According to ML-HSE06, a (123̄2)-oriented surface of CeLi₈O₆ [R3̄, rhombohedral] (from the bulk band edges) has a VBM depth below vacuum of 5.47 eV.

According to ML-r²SCAN, the (10-17) surface of K2LiAlH6 [R-3m] (from the bulk band edges) has a VBM depth below vacuum of 3.92 eV.